Ge4NbN7 (F-43m, No. 216) | ML-r²SCAN | electron band mass 0.59 m_0
BiZr3Cl15 (P-1, No. 2) | ML-HSE | predicted band gap 4.38 eV
ThHf2N2 (R-3m), (0001) surface | ML-r²SCAN | E_surf 2.02 J/m2
Ru5B2 (P63/mmc, No. 194) | ML-r²SCAN | electron-phonon resistivity at 300 K 76 μΩ·cm
SrPtO3 (P42/nmc, No. 137) | ML-r²SCAN | high-frequency dielectric constant ε∞ (r2SCAN) 8.5
amorphous Ge15Si12Ga9Se41S23 | ML-r2SCAN+D3 (remark: a learned potential made the glass) | predicted E_gap (excl. tail states) 2.01 eV
Cs6MnS4 (P63mc, No. 186), (21-30) surface | ML-r²SCAN | E_surf 0.21 J/m2
InGaAs (43.75% In)/CdMgSe (56.25% Cd) heterostructure grown on InAs(001) | ML-HSE06 with spin–orbit coupling (remark: this method failed a lab check) | band offset CBM(second layer) − CBM(first layer) 0.61 eV